ML estimates for possibly hypothetical materials (not calculations).

compound, space group, functional, remark, estimated band gap [eV]
Pa₄Sm₂Li₂O₁₁, "P6̄2m, hexagonal", ML-HSE06, 4f levels left out, 0.08